Surrogate-model predictions

We ran ML-predicted r2SCAN+rVV10 on a ZrH₂(101)/Mo₂N(100) junction and found that its work of separation is 2.89 J/m².
We ran ML-predicted r2SCAN+rVV10 on a Rh₂P(110)/CdTe(100) junction (remark: this method failed a lab check: work of separation) and found that its work of separation is 1.09 J/m².
We ran ML-predicted r2SCAN+rVV10 on a NbP(001)/V₃Si(100) junction and found that its work of separation is 5.24 J/m².
We ran ML-predicted r2SCAN+rVV10 on Pnma TiSi(001) on R-3m RbTbS2(10-14) (remark: this method failed a lab check: work of separation) and found that its work of separation is 0.81 J/m².
We ran ML-predicted r2SCAN+rVV10 on a Hf₃Si₂(110)/LaFeO₃(110) junction (remark: this method failed a lab check: work of separation) and found that its work of separation is 2.98 J/m².
When an YPt₂(100)/Ru(0001) junction is calculated with ML-predicted r2SCAN+rVV10, the work of separation is 3.52 J/m².
We ran ML-predicted r2SCAN+rVV10 on a BaWO₄(112)/Ba₂ZnSb₂(011) junction and found that its work of separation is 0.63 J/m².
We ran ML-predicted r2SCAN+rVV10 on a Ba₂ZrS₄(001)/wurtzite CuI(11-20) junction and found that its work of separation is 0.71 J/m².
When a Mo₃Si(110)/MoC(11-20) junction is calculated with ML-predicted r2SCAN+rVV10, the work of separation is 5.03 J/m².
We ran ML-predicted r2SCAN+rVV10 on Fd-3m LaRh2(111) on F-43m GaN(111)A (remark: this method failed a lab check: work of separation) and found that its work of separation is 2.98 J/m².
When a CuAl₂(211)/KDyS₂(10-14) junction is calculated with ML-predicted r2SCAN+rVV10 (remark: this method failed a lab check: work of separation), the work of separation is 0.92 J/m².
We ran ML-predicted r2SCAN+rVV10 on an InTaO₄(110)/SiO₂(001) [P4₁2₁2] junction and found that its work of separation is 2.2 J/m².